Estimated by a model fitted to DFT

## TiRe(100) (Pm-3m)/TiRu(111) (Pm-3m)
ML-r²SCAN+rVV10 results
work of separation: 5.34 J/m²